| compound | symmetry | case | theory | remark | result |
|---|---|---|---|---|---|
| AgScTe2 | I-42d | tellurium monovacancy (V_Te), in the growth that favours it most | ML-r²SCAN+rVV10 with HSE06 band edges | further charges may be stable | formation energy with Fermi level in mid gap 2.80 eV |
| DyNiSn | P-62m | - | ML-DFT (LDA) | - | shear modulus 61 GPa |
| Mg2Sc2O5 | P-1 | - | ML-DFT-r2SCAN | - | predicted band gap 4.63 eV |
| Ba2Ca(BO3)2 | C2/m | silicon substituting for boron (Si_B) | ML-r²SCAN with HSE06 band edges | further charges may be stable | transition level above valence band (+1/0) 3.60 eV |
| Ba4SH3 | P2/c | - | ML-r²SCAN+rVV10 | - | shear modulus 12.4 GPa |
| RbTi2Zr2N5 | R-3m | - | ML-r²SCAN+rVV10 | - | shear modulus 115 GPa |
| B10H12N2OS2 | P-1 | - | ML-r²SCAN+rVV10 | - | hole mass 8.3 m_e |
| P6/mmm YB2(10-11) on R-3m PtCoO2(0001) | - | - | ML-r²SCAN+rVV10 | this method failed a lab check | work of separation 5.55 J/m² |